Rough figures, taken from calculations and perturbed at random.

The approximate r2SCAN+rVV10 with HSE06 band edges value of the VBO (ZrSe3 relative to GeS) for a bilayer with GeS on top of ZrSe3 (remark: this method failed a lab check: barrier for holes) is about -0.09 eV.
Turning to scandium in molybdenum at 500 K, the approximate r2SCAN Gibbs free energy of grain boundary segregation amounts to about -0.58 eV.
This section concerns a Ca-for-Ga substitution adjacent to a Mn-for-Ga substitution (Ca_Ga–Mn_Ga) in gallium nitride (GaN), whose binding energy Eb (positive = bound) for EF = Ev + Eg/2 in approximate HSE06 is 0.3 eV.
Estimated energy at the N site in the sixth atomic layer of GaN relative to the main interface site for Sb substituting for N at the AlN/GaN(0001) heterointerface (incorporated dose: 2.85x10^14 at/cm2) (approximate r2SCAN): about -0.01 eV.
For a Ta-for-Hf substitution (Ta_Hf) in orthorhombic hafnium oxide (HfO2) (#29), the approximate PBE0 transition level ε(1+/0) measured from the VBM is 5.81 eV.
When diffusion of the Au_Nb-V_Nb complex in niobium (Nb) is treated with approximate r2SCAN, the solute–vacancy binding energy Eb (Eb > 0 for attraction) is about 0.28 eV.
The CBO (PdSe2 relative to WSe2) that approximate r2SCAN+rVV10 with HSE06 band edges assigns to a bilayer with PdSe2 on top of WSe2 is -0.1 eV.
Approximate HSE06 | a Si-for-Y substitution adjacent to H in an interstitial position (Si_Y–H_i) in cubic yttrium oxide (#206) | binding energy Eb (positive = bound) for neutral defects | about 2.87 eV
Evaluating the binding energy Eb (positive = bound) for neutral defects for a Be-for-In substitution adjacent to a C-for-P substitution (Be_In–C_P) in indium phosphide (InP) with approximate HSE06 gives 0.2 eV.
Approximate r2SCAN (VASP, relaxed) predicts the n-SBH change for sample 14 of the contact of amorphous Ti0.50Si0.50 on silicon with Si replaced by C at plane 3, site 4 (4 Si neighbours) to be 0.0 eV.
For interstitial Ge diffusion in monoclinic alumina (Al2O3) (#12, θ-phase, net charge +4) (remark: In r2SCAN a form with the displaced host atom further from the guest, or the host further rearranged, lies up to 0.2 eV below the lowest compact form), approximate r2SCAN gives the migration energy along [0 1 0] as about 2.0 eV.
According to approximate HSE06, the binding energy Eb (positive = bound) for neutral defects for Y on Hf's site next to Y on Hf's site in HfSiO4 (I41/amd) equals about -0.01 eV.
Going by approximate r2SCAN+rVV10 with HSE06 band edges, the Schottky barrier to the valence band for PbI2 monolayer supported on Ag(100) (remark: this method failed a lab check: a barrier's change between two contacts, against spectra) should be 2.49 eV.
For YCu5 on CdTe(001) (remark: this method failed its lab check), approximate r2SCAN with HSE06 band edges gives the Schottky barrier to the conduction band as about 0.74 eV.
For a system consisting of YZn3 on Si(001) (remark: this method failed its lab check), the approximate r2SCAN with HSE06 band edges Schottky barrier to the valence band is 1.14 eV.
At the approximate HSE06 level, the ΔE_seg (Al0.25Ga0.75N bulk → interface) for S in place of N at the interface of Al0.25Ga0.75N on GaN(0001) (2.85×10¹⁴ per cm²) is about -0.22 eV.
For interstitial Cl diffusion in zinc selenide (ZnSe) (singly negative), the approximate r2SCAN Em (3D) is about 0.92 eV.
